Estimates for ideal, clean interfaces

| Compound | Functional | Remark | Separation work [J/m²] |
|---|---|---|---|
| CsHgF3(100) deposited on LaBO3(101) | surrogate r2SCAN+rVV10 | - | 1.07 |
| I4/mcm Nb5Si3(110) on P63/mmc AgCoO2(0001) | surrogate r2SCAN+rVV10 | this method failed a lab check: work of separation | 2.97 |
| Ti5Al2C3(0001) deposited on Hf2Ge(211) | surrogate r2SCAN+rVV10 | - | 3.85 |
| MoB(001) deposited on Ti3AlC(100) | surrogate r2SCAN+rVV10 | - | 4.21 |
| PdSi(111) deposited on NbRu(110) | surrogate r2SCAN+rVV10 | - | 4.24 |
| Pt2Si(101) deposited on PtGe2(110) | surrogate r2SCAN+rVV10 | - | 1.96 |
| Pm(0001) deposited on Hf(10-11) | surrogate r2SCAN+rVV10 | - | 2.67 |
| AgAlTe2(101) deposited on BAs(110) | surrogate r2SCAN+rVV10 | - | 0.59 |
| Nb3Ge(111) deposited on Tb(10-11) | surrogate r2SCAN+rVV10 | - | 3.18 |
| Sn(100) deposited on Bi2O2S(110) | surrogate r2SCAN+rVV10 | this method failed a lab check: work of separation | 0.48 |
| MgAu(111) deposited on V5Si3(101) | surrogate r2SCAN+rVV10 | - | 2.49 |
| Mo(111) deposited on Nb2GaC(0001) | surrogate r2SCAN+rVV10 | - | 4.42 |